Estimates, from a fitted model

# ML-estimated band gap [eV]; ML-estimated bulk modulus [GPa]
LiSb is 0.57, 29
Li₂Ta₂MnGa₂O₁₀ is 3.20, 140
NiAs₀.₁P₁.₉ is 0.60, 140
GaSb₂ is 0.42, 48
SrCdH₄ is 3.42, 34
K₆Nb₂Ir₂S₁₃Sn is 1.63, 31
BaNdCuTe₃ is 1.31, 38
As₀.₁Sb₀.₉TeRu is 0.47, 110
CsYMnSe₃ is 2.00, 26
CsEr₂GeS₇ is 2.80, 34
In₀.₃Ga₀.₇As₀.₇₆P₀.₂₄ is 1.41, 73
AgSi₃HO₇ is 4.67, 56
Ge₀.₁₁TePb₀.₈₉ is 0.29, 41
Sr₀.₀₈Eu₀.₉₂LiSbSe₄ is 1.00, 37
BiSbSe2O (Pnma) is 0.74, 54
La₀.₉₅Al₀.₀₅H₃ is 2.00, 65